crystal & space group & theory & basal-plane hole effective mass [m_0] \\
\hline
Be$_{3}$MoS$_{6}$ & No. 146 & ML-r2SCAN & 0.92 \\
Cu$_{3}$TeS$_{3}$F & No. 160 & ML-r2SCAN & 0.84 \\
AgPdRuF$_{6}$ & No. 163 & ML-r2SCAN & 9.6 \\
Pd$_{2}$SeBr$_{2}$ & No. 141 & ML-r²SCAN+rVV10 & 1.97 \\